Estimated by a model fitted to DFT

[ML-estimated r2SCAN] WS2 (space group P63/mmc), Ta migration by the interstitial mechanism, bulk 2H, charge +1: migration barrier = 1.43 eV
[ML-HSE06] zircon-type hafnium silicate, (K_Hf–Sn_Hf) defect complex: binding energy Eb (> 0 is attractive) for (K_Hf-Sn_Hf)•• formed from K_Hf•• + Sn_Hf× = 0.22 eV
[ML-HSE06] rutile germanium dioxide, (Al_Ge–B_Ge) defect complex: binding energy Eb (> 0 is attractive) for (Al_Ge-B_Ge)× formed from Al_Ge× + B_Ge× = 0.99 eV
[ML-predicted HSE06] zinc-blende gallium antimonide, (Fe_Ga–Zn_Ga) defect complex: binding energy Eb (> 0 is attractive) for p-type limit, EF = Ev = 0.02 eV
[ML-HSE06] zircon (ZrSiO₄), (B_Zr–Na_Si) defect complex (remark: shallow levels aren't counted): ε(3−/4−) − Ev = 3.26 eV
[ML-HSE06] HfO2 (space group Pca21), W on Hf's site next to a vacancy of O: binding energy Eb (> 0 is attractive) for (W_Hf-Va_O)′′ formed from W_Hf′′ + Va_O× = 1.58 eV
[ML-HSE06] diamond cubic silicon (space group Fd-3m), (Nᵢ–Naᵢ) defect complex (remark: shallow levels aren't counted): ε(+/0) − Ev = 0.26 eV
[ML-HSE06] wurtzite aluminum nitride (space group P6₃mc), (Cl_N–K_Al) defect complex: binding energy Eb (> 0 is attractive) for (Cl_N-K_Al)•• formed from Cl_N•• + K_Al× = 1.16 eV